ML-HSE06 with spin–orbit coupling gives the CdSe/CdMgSe (Cd fraction 0.5625) interface, pseudomorphic on AlAs0.25Sb0.75(001) (remark: this method failed a lab check) an Ev(CdSe) - Ev(Cd0.5625Mg0.4375Se) of 0.33 eV.

ML-HSE06 with spin–orbit coupling predicts that GaSb/In0.1875Al0.25Ga0.5625As0.25Sb0.75 on AlAs0.25Sb0.75(001) (remark: this method failed a lab check) has an Ev(GaSb) - Ev(In0.1875Al0.25Ga0.5625As0.25Sb0.75) of 0.23 eV.

ML-HSE06 with spin–orbit coupling gives In0.25Al0.75As/AlAs0.625Sb0.375 on AlAs(001) (remark: this method failed a lab check) an Ev(In0.25Al0.75As) - Ev(AlAs0.625Sb0.375) of -0.47 eV.

ML-HSE06 with spin–orbit coupling gives the Ge/SiGe (Ge fraction 0.4375) interface, pseudomorphic on Si0.75Ge0.25(001) (remark: this method failed a lab check) an Ev(Ge) - Ev(Si0.5625Ge0.4375) of 0.61 eV.

ML-HSE06 with spin–orbit coupling gives Si0.46875Ge0.53125/In0.5Al0.375Ga0.125P on In0.125Ga0.875As(001) (remark: this method failed a lab check) an Ev(Si0.46875Ge0.53125) - Ev(In0.5Al0.375Ga0.125P) of 0.88 eV.

ML-HSE06 with spin–orbit coupling predicts that the AlP/InGaP (In fraction 0.4375) interface, pseudomorphic on GaP(001) (remark: this method failed a lab check) has an Ev(AlP) - Ev(In0.4375Ga0.5625P) of -0.76 eV.

ML-HSE06 with spin–orbit coupling predicts that the MgSTe (Te fraction 0.25)/Al0.5Ga0.5As0.5625Sb0.4375 interface, pseudomorphic on InP(001) (remark: this method failed a lab check) has an Ev(MgS0.75Te0.25) - Ev(Al0.5Ga0.5As0.5625Sb0.4375) of -1.55 eV.

ML-HSE06 with spin–orbit coupling predicts that Al0.8125Ga0.1875N/In0.25Al0.75N on AlN(0001) (remark: this method failed a lab check) has an Ev(Al0.8125Ga0.1875N) - Ev(In0.25Al0.75N) of -0.61 eV.

ML-HSE06 with spin–orbit coupling predicts that ZnO/In0.0625Al0.375Ga0.5625N on ZnO(0001) (remark: this method failed a lab check) has an Ev(ZnO) - Ev(In0.0625Al0.375Ga0.5625N) of 0.22 eV.

ML-HSE06 with spin–orbit coupling predicts that the Al0.6875Ga0.3125As0.4375P0.5625/GaAsP (P fraction 0.1875) interface, pseudomorphic on GaAs(001) (remark: this method failed a lab check) has an Ev(Al0.6875Ga0.3125As0.4375P0.5625) - Ev(GaAs0.8125P0.1875) of -0.52 eV.

ML-HSE06 with spin–orbit coupling gives Al0.9375Ga0.0625As/Al0.625Ga0.375As on GaAs(001) (remark: this method failed a lab check) an Ev(Al0.9375Ga0.0625As) - Ev(Al0.625Ga0.375As) of -0.19 eV.

ML-HSE06 with spin–orbit coupling gives the In0.25Al0.1875Ga0.5625As/AlGaAs (Al fraction 0.125) interface, pseudomorphic on ZnSe(001) (remark: this method failed a lab check) an Ev(In0.25Al0.1875Ga0.5625As) - Ev(Al0.125Ga0.875As) of 0.06 eV.

ML-HSE06 with spin–orbit coupling predicts that Zn0.75Mg0.25Se/In0.4375Al0.5625As on GaSb(110) (remark: this method failed a lab check) has an Ev(Zn0.75Mg0.25Se) - Ev(In0.4375Al0.5625As) of -0.79 eV.

ML-HSE06 with spin–orbit coupling gives InAs0.5625P0.4375/Cd0.5Mg0.5S0.4375Se0.5625 on InP(001) (remark: this method failed a lab check) an Ev(InAs0.5625P0.4375) - Ev(Cd0.5Mg0.5S0.4375Se0.5625) of 1.35 eV.

ML-HSE06 with spin–orbit coupling predicts that the InAlP (In fraction 0.875)/GaAs interface, pseudomorphic on InP(001) (remark: this method failed a lab check) has an Ev(In0.875Al0.125P) - Ev(GaAs) of -0.64 eV.

ML-HSE06 with spin–orbit coupling gives Si0.875Sn0.125/Si0.6875Ge0.3125 on Sb(110) (remark: this method failed a lab check) an Ev(Si0.875Sn0.125) - Ev(Si0.6875Ge0.3125) of -0.04 eV.

ML-HSE06 with spin–orbit coupling predicts that the Si0.15625Ge0.78125Sn0.0625/Al0.8125Ga0.1875As0.375P0.625 interface, pseudomorphic on Si0.875Sn0.125(110) (remark: this method failed a lab check) has an Ev(Si0.15625Ge0.78125Sn0.0625) - Ev(Al0.8125Ga0.1875As0.375P0.625) of 1.38 eV.

ML-HSE06 with spin–orbit coupling predicts that the SiGe (Ge fraction 0.875)/AlAsSb (Sb fraction 0.25) interface, pseudomorphic on GaAs(110) (remark: this method failed a lab check) has an Ev(Si0.125Ge0.875) - Ev(AlAs0.75Sb0.25) of 0.66 eV.

ML-HSE06 with spin–orbit coupling predicts that the AlGaP (Al fraction 0.125)/SiGe (Ge fraction 0.28125) interface, pseudomorphic on GaAs(110) (remark: this method failed a lab check) has an Ev(Al0.125Ga0.875P) - Ev(Si0.71875Ge0.28125) of -0.46 eV.

ML-HSE06 with spin–orbit coupling predicts that AlAs0.5625Sb0.4375/InP on InP(001) (remark: this method failed a lab check) has an Ev(AlAs0.5625Sb0.4375) - Ev(InP) of 0.40 eV.

ML-HSE06 with spin–orbit coupling gives the InGaAs (In fraction 0.3125)/AlAsSb (Sb fraction 0.0625) interface, pseudomorphic on GaP0.8125Sb0.1875(110) (remark: this method failed a lab check) an Ev(In0.3125Ga0.6875As) - Ev(AlAs0.9375Sb0.0625) of 0.56 eV.

ML-HSE06 with spin–orbit coupling gives the MgSeTe (Te fraction 0.75)/HgMgTe (Hg fraction 0.4375) interface, pseudomorphic on MgTe(110) (remark: this method failed a lab check) an Ev(MgSe0.25Te0.75) - Ev(Hg0.4375Mg0.5625Te) of -0.63 eV.

ML-HSE06 with spin–orbit coupling predicts that the AlGaSb (Al fraction 0.3125)/Al0.9375Ga0.0625As0.1875Sb0.8125 interface, pseudomorphic on GaSb(001) (remark: this method failed a lab check) has an Ev(Al0.3125Ga0.6875Sb) - Ev(Al0.9375Ga0.0625As0.1875Sb0.8125) of 0.37 eV.

ML-HSE06 with spin–orbit coupling predicts that the AlGaAs (Al fraction 0.5)/In0.3125Al0.5625Ga0.125P interface, pseudomorphic on GaAs(001) (remark: this method failed a lab check) has an Ev(Al0.5Ga0.5As) - Ev(In0.3125Al0.5625Ga0.125P) of 0.47 eV.